Estimates for ideal, clean interfaces

{"compound": "Li2O(110) covered by Pt(111)", "method": "ML-estimated r²SCAN+rVV10", "remark": "this method failed a lab check: a work of adhesion's change between two substrates", "ideal work of separation [J/m^2]": 1.39}
{"compound": "trigonal Pr2O3(0001) on orthorhombic Ag2SeO4(001)", "method": "ML-estimated r²SCAN+rVV10", "ideal work of separation [J/m^2]": 1.38}
{"compound": "fcc Rh(100) on rhombohedral B6As(01-12)", "method": "ML-estimated r²SCAN+rVV10", "remark": "this method failed a lab check: work of separation", "ideal work of separation [J/m^2]": 3.87}
{"compound": "hexagonal NbSe2(0001) on post-perovskite CaPtO3(001)", "method": "ML-estimated r²SCAN+rVV10", "remark": "this method failed a lab check: work of separation", "ideal work of separation [J/m^2]": 0.48}
{"compound": "Pmmn Cu3Al(100) on Pnma SrCO3(001)", "method": "ML-estimated r²SCAN+rVV10", "remark": "this method failed a lab check: work of separation", "ideal work of separation [J/m^2]": 0.51}
{"compound": "rhombohedral Ba2PCl(0001) on tetragonal La2O2Te(103)", "method": "ML-estimated r²SCAN+rVV10", "ideal work of separation [J/m^2]": 0.41}
{"compound": "hexagonal SrPd5(10-10) on orthorhombic Ni3B(010)", "method": "ML-estimated r²SCAN+rVV10", "ideal work of separation [J/m^2]": 4.01}
{"compound": "Chevrel-phase Mo3Te4(11-20) on monoclinic CoGe(110)", "method": "ML-estimated r²SCAN+rVV10", "ideal work of separation [J/m^2]": 1.08}
{"compound": "cubic Ba3SnO(100) on trigonal Nd2O2Se(01-11)", "method": "ML-estimated r²SCAN+rVV10", "remark": "this method failed a lab check: work of separation", "ideal work of separation [J/m^2]": 0.98}
{"compound": "fcc Pd(100) on orthorhombic AuSn4(001)", "method": "ML-estimated r²SCAN+rVV10", "ideal work of separation [J/m^2]": 3.32}
{"compound": "tetragonal HfH2(101) on trigonal SiTe2(0001)", "method": "ML-estimated r²SCAN+rVV10", "ideal work of separation [J/m^2]": 1.56}
{"compound": "Aea2 Si2CN4(100) on I41/amd LuPO4(100)", "method": "ML-estimated r²SCAN+rVV10", "ideal work of separation [J/m^2]": 0.74}
{"compound": "monoclinic Sr2B2O5(001) on antiperovskite Sr3BiN(110)", "method": "ML-estimated r²SCAN+rVV10", "ideal work of separation [J/m^2]": 0.9}
{"compound": "bcc Na(111) on cubic LaZn(110)", "method": "ML-estimated r²SCAN+rVV10", "ideal work of separation [J/m^2]": 0.75}
{"compound": "tetragonal ZnP2(001) on cubic Ar(100)", "method": "ML-estimated r²SCAN+rVV10", "ideal work of separation [J/m^2]": 0.14}
{"compound": "Cmcm YSi(111) on Pm-3m TiIr3(100)", "method": "ML-estimated r²SCAN+rVV10", "ideal work of separation [J/m^2]": 4.34}
{"compound": "Fm-3m InTe(100) on P21/m Ir4Si5(001)", "method": "ML-estimated r²SCAN+rVV10", "ideal work of separation [J/m^2]": 1.33}
{"compound": "tetragonal CoPt(001) on tetragonal W5Si3(100)", "method": "ML-estimated r²SCAN+rVV10", "ideal work of separation [J/m^2]": 3.8}
{"compound": "hexagonal Zr3Al3C5(0001) on cubic RhSi(111)", "method": "ML-estimated r²SCAN+rVV10", "ideal work of separation [J/m^2]": 3.53}
{"compound": "tetragonal Ta2Si(101) on orthorhombic ScGe(010)", "method": "ML-estimated r²SCAN+rVV10", "ideal work of separation [J/m^2]": 2.93}
{"compound": "monoclinic Pd7Se2(10-1) on cubic Nb3Pt(100)", "method": "ML-estimated r²SCAN+rVV10", "ideal work of separation [J/m^2]": 4.21}
{"compound": "Fm-3m Rh(111) on P6222 TaGe2(10-11)", "method": "ML-estimated r²SCAN+rVV10", "ideal work of separation [J/m^2]": 4.14}
{"compound": "Pd(001) on OsO2(110) (rutile structure)", "method": "ML-estimated r²SCAN+rVV10", "remark": "this method has passed no lab check, and failed one on pairs that react", "ideal work of separation [J/m^2]": 2.06}
{"compound": "hexagonal Tc(10-10) on orthorhombic ScGe(111)", "method": "ML-estimated r²SCAN+rVV10", "ideal work of separation [J/m^2]": 3.37}